Machine-learning estimates, not calculations

formula, symmetry, system, functional, remark, result
HfZrO4, Pc, "defect pair of H at an interstitial site and Hf-site Mg, an ordered alloy", ML-predicted HSE06 hybrid DFT, shallow levels aren't counted, (-/+) charge transition level above the VBM 0.94 eV
4H-SiC, P63mc, In on C's site next to a vacancy of Si, ML-predicted HSE06 hybrid DFT, shallow levels aren't counted, (0/+) charge transition level above the VBM 1.21 eV
polar orthorhombic HfO2, Pca2_1, defect pair of Hf-site Ti and Hf-site B, ML-estimated HSE06 hybrid DFT, shallow levels aren't counted, (0/+) charge transition level above the VBM 0.88 eV
monoclinic ZrO2, P21/c, "Mn on Zr's site next to interstitial vanadium (V, which isn't a vacancy)", ML-estimated HSE06 hybrid DFT, shallow levels aren't counted, (-/0) charge transition level above the VBM 3.79 eV
wurtzite GaN, -, defect pair of the Ga self-interstitial and a Ga antisite on the N site, surrogate HSE06 hybrid DFT, shallow levels aren't counted, (+/2+) charge transition level above the VBM 1.44 eV
wurtzite ZnO, P6_3mc, defect pair of F at an interstitial site and O-site P, ML-estimated HSE06 hybrid DFT, shallow levels aren't counted, (2+/4+) charge transition level above the VBM 0.46 eV
alpha-Al2O3, R-3c, defect pair of Al-site Zn and Al-site Sn, surrogate HSE06 hybrid DFT, shallow levels aren't counted, (0/+) charge transition level above the VBM 0.5 eV
MgO, Fm-3m, B on Mg's site next to Se on O's site, estimated HSE06 hybrid DFT, shallow levels aren't counted, (+/3+) charge transition level above the VBM 0.8 eV
beta-Ga2O3, C2/m, defect pair of Ga-site Sn and O-site N, ML-HSE06 hybrid DFT, shallow levels aren't counted, (0/+) charge transition level above the VBM 1.69 eV
rutile GeO2, P42/mnm, interstitial Co next to interstitial Li, surrogate HSE06 hybrid DFT, shallow levels aren't counted, (0/2+) charge transition level above the VBM 3.65 eV
rutile SnO2, -, defect pair of Sn-site Ta and Sn-site Ge, ML-HSE06 hybrid DFT, shallow levels aren't counted, (+/2+) charge transition level above the VBM 0.05 eV
zinc-blende SiGe, F-43m, "defect pair of Si-site Ba and Ge-site Ag, an ordered alloy", ML-HSE06 hybrid DFT, shallow levels aren't counted, (0/+) charge transition level above the VBM 0.07 eV